Fe(110) deposited on LiAlO₂(100)
functional: ML-r2SCAN+rVV10
separation between the metal and substrate slabs: 2.15 Å

SrHfGe2O7 (C2)
functional: ML-r²SCAN
peak electromechanical coupling k² of the shear thickness mode: 7.7 %